Machine-learning estimates for materials that may not exist (not first-principles results).

We ran ML-r²SCAN+U on rhombohedral Ca4CoF10 in R-3m and found that its me* is 28 m₀.
When trigonal CsZnGaF6 in P312 is calculated with ML-r2SCAN, the me* is 0.56 m₀.
We ran ML-r2SCAN on orthorhombic Sr4Zn2InF15 in Pbam and found that its me* is 0.66 m₀.
When orthorhombic NiGeTeO6 in Imm2 is calculated with ML-r2SCAN, the me* is 0.33 m₀.
We ran ML-r²SCAN+rVV10 on tetragonal silver bismuth selenide in I41/amd and found that its me* is 0.173 m₀.
We ran ML-r²SCAN+rVV10 on C3H9Cl3GaOP in Cc and found that its me* is 1.07 m₀.
When trigonal LiNO2 in P3121 is calculated with ML-r2SCAN, the me* is 6.8 m₀.
We ran ML-HSE06 with spin-orbit coupling where it matters, over all directions on tetragonal CuGa2AsSe2 in I-4m2 and found that its me* is 0.081 m₀.
We ran ML-r²SCAN+rVV10 on triclinic C16H18CuN4O12 in P-1 and found that its me* is 15.6 m₀.
When monoclinic ZnSeO3·H2O in P21/c is calculated with ML-r²SCAN+rVV10, the me* is 2.43 m₀.
We ran ML-r2SCAN on orthorhombic SrSb2Xe5F22 in Fmmm and found that its me* is 1.41 m₀.
We ran ML-r2SCAN on orthorhombic BaSrVB2PO10 in Fmm2 and found that its me* is 11.0 m₀.
We ran ML-r2SCAN on Gd2W3O12 in Pbcn and found that its me* is 2.34 m₀.
When Na3Cd2SbO6 in C2/m is calculated with ML-r2SCAN, the me* is 0.32 m₀.
When Li2Al2VSb9Se4O28 in P-4b2 is calculated with ML-r2SCAN, the me* is 6.2 m₀.
When orthorhombic C16H48Ga8 in Pnnm is calculated with ML-r²SCAN+rVV10, the me* is 0.92 m₀.